Al2CaLa2Ni4 in No. 12 by ML-r²SCAN, from the Fermi surface -> mean plasma frequency 3.28 eV
Mn2NZn in No. 160 by ML-DFT (r2SCAN) -> plasma frequency 2.68 eV
Al3La2Ru in No. 194 by ML-DFT (r2SCAN) -> plasma frequency 2.81 eV
Ba4PtSn in C2/c by ML-DFT (r2SCAN) -> plasma frequency 1.55 eV
LaMg6Zn6 in No. 71 by ML-DFT (r2SCAN) -> plasma frequency 4.59 eV
Ta3Nb2Ti2 in R-3m by ML-DFT (r2SCAN) -> plasma frequency 4.68 eV
V2Cr2Al in R-3m by ML-DFT (r2SCAN) -> plasma frequency 2.71 eV
Ca3La4ScRh4 in P21/m by ML-r²SCAN+rVV10 -> plasma frequency 1.98 eV
AlCoCrGa in No. 225 by ML-DFT (r2SCAN) -> plasma frequency 4.13 eV
AgGa2Se4 in No. 2 by ML-DFT (r2SCAN) -> plasma frequency 1.96 eV
MgZr2S4 in P2/m by ML-r²SCAN+rVV10, from the Fermi surface -> mean plasma frequency 3.62 eV
AgMg3Sn2 in No. 63 by ML-DFT (r2SCAN) -> plasma frequency 5.20 eV
GaPd3Sb in No. 11 by ML-DFT (r2SCAN) -> plasma frequency 4.55 eV
In2Pt2Te5 in No. 139 by ML-DFT (r2SCAN) -> plasma frequency 2.67 eV
Ga3Pt8 in No. 68 by ML-DFT (r2SCAN) -> plasma frequency 3.21 eV
InLa5Ni2 in No. 189 by ML-DFT (r2SCAN) -> plasma frequency 2.21 eV
InPd3Sr4 in No. 25 by ML-DFT (r2SCAN) -> plasma frequency 3.07 eV
Au2InLi3 in No. 123 by ML-DFT (r2SCAN) -> plasma frequency 7.59 eV
As14S42Sc5Te15 in No. 139 by ML-r²SCAN+rVV10 -> plasma frequency 1.33 eV
AsLaY in No. 139 by ML-r²SCAN+rVV10 -> plasma frequency 2.99 eV
Cu4Au2O in I4/mmm by ML-DFT (r2SCAN) -> plasma frequency 4.12 eV
Ga4Mg2ScSr in No. 166 by ML-DFT (r2SCAN) -> plasma frequency 4.55 eV
HfPd10Sb6V26 in No. 139 by ML-DFT (r2SCAN) -> plasma frequency 1.85 eV
Al7P8Pd in No. 229 by ML-DFT (r2SCAN) -> plasma frequency 2.95 eV
CuPd2Te4 in C2/m by ML-DFT (r2SCAN) -> plasma frequency 4.61 eV
InPd7S6V3 in No. 139 by ML-DFT (r2SCAN) -> plasma frequency 2.10 eV
FeNi2Ti3 in No. 123 by ML-DFT (r2SCAN) -> plasma frequency 4.40 eV
O2Si9Ta5 in No. 139 by ML-DFT (r2SCAN) -> plasma frequency 3.03 eV
Ag3Au8In2 in Cmmm by ML-DFT (r2SCAN) -> plasma frequency 6.60 eV
In4PtSn9U in No. 12 by ML-DFT (r2SCAN) -> plasma frequency 3.29 eV
MgZrRhGa in F-43m by ML-DFT (r2SCAN) -> plasma frequency 3.15 eV
Li2Zn6Pt in I4/mmm by ML-DFT (r2SCAN) -> plasma frequency 7.10 eV